YLu3Te6 [R-3m], (0001) surface, from the bulk band edges
functional: ML-hybrid DFT (HSE06)
ionization potential: 5.90 eV

Ge4Te3S [#13], (001) slab, from the bulk band edges
functional: ML-r2SCAN+rVV10
ionization potential: 4.34 eV

RbZn2BO3Cl2 [#155], (10-11) slab, from the bulk band edges
functional: ML-DFT (r2SCAN)
ionization potential: 7.13 eV

Ga3AgAs2S2 [#115], (001) slab, from the bulk band edges
functional: ML-hybrid DFT (HSE06)
ionization potential: 5.29 eV

CoCu2GeSe4 [#31], (010) slab, from the bulk band edges
functional: ML-hybrid DFT (HSE06)
ionization potential: 5.49 eV

Ag2SiS3 [Cmc21], (100) surface, from the bulk band edges
functional: ML-DFT (r2SCAN)
ionization potential: 5.78 eV

Sr2MnAl2Si3O13H [#11], (10-1) slab, from the bulk band edges
functional: ML-hybrid DFT (HSE06)
ionization potential: 6.85 eV

ScAlCdGeP4 [Cm], (100) surface, from the bulk band edges
functional: ML-r2SCAN+rVV10
ionization potential: 5.35 eV